Rough figures, taken from calculations and perturbed at random

When C on O's site next to C on O's site in monoclinic HfO2 (P21/c) is calculated with approximate HSE (remark: a level of C_O–C_O may be missing), the association energy for neutral pair from neutral constituents (positive = bound) is 5.17 eV. When a boron monovacancy (VB) in h-boron nitride is calculated with approximate HSE (remark: v_B(-3) may not be converged; v_B can rearrange into a lower defect), the trap depth Ec − Et (-2/-3) is 0.82 eV.